Rough figures, taken from calculations and perturbed at random.

In this work, the partition energy (inside Si0.5Ge0.5 less inside Ge) for substitutional In on Ge or Si sites at the Si0.5Ge0.5/Ge(001) interface (1.55 x 10^14 cm^-2) (remark: the alloy is an ordered stand-in) at the approximate r²SCAN level is about 0.2 eV.
For the partition energy (inside Ge less inside Si0.25Ge0.75) of substitutional Mg on Ge or Si sites at the Ge/Si0.25Ge0.75(001) interface (1.59 x 10^14 cm^-2) (remark: the alloy is an ordered stand-in), approximate HSE06 yields about -0.15 eV.
For the partition energy (inside Si0.5Ge0.5 less inside Si) of Si0.5Ge0.5 on (001) Si with As substitution for either Ge or Si at the interface (1.69 x 10^14 cm^-2) (remark: the alloy is an ordered stand-in), approximate r²SCAN yields about 0.11 eV.
This section concerns Si0.75Ge0.25 on (001) Si with Be substitution for either Ge or Si at the interface (1.69 x 10^14 cm^-2) (remark: the alloy is an ordered stand-in), whose partition energy (inside Si0.75Ge0.25 less inside Si) in approximate HSE06 is -0.33 eV.
The partition energy (inside Si0.75Ge0.25 less inside Si) that approximate r²SCAN assigns to Li as an interstitial at the interface of Si0.75Ge0.25 on Si(001) (1.69×10¹⁴ per cm²) (remark: the alloy is an ordered stand-in) is -0.08 eV.
Here the partition energy (inside Ge less inside Si) for O as an interstitial at the interface of Ge on Si(111) (1.95×10¹⁴ per cm²) is given by approximate r²SCAN as about 1.35 eV.
Approximate HSE06 predicts the partition energy (inside Ge less inside Si0.25Ge0.75) for Zn in place of Ge or Si at the interface of Ge on Si0.25Ge0.75(001) (1.59×10¹⁴ per cm²) (remark: the alloy is an ordered stand-in) to be about -0.16 eV.
Based on approximate HSE06, the partition energy (inside Al0.25Ga0.75N less inside GaN) for C_N at the Al0.25Ga0.75N/GaN(0001) interface (2.85 x 10^14 cm^-2) is estimated at 0.19 eV.
